# A fitted model's guesses for known or invented materials (not first-principles results)

Task: estimate the ML-r2SCAN+rVV10 result for AuFr5O2Te (#123).
Answer: predicted band gap 0.97 eV

Q: What does ML-r2SCAN give for Sr3Cu2Si3 (Cmcm)?
A: The predicted band gap is 0.00 eV.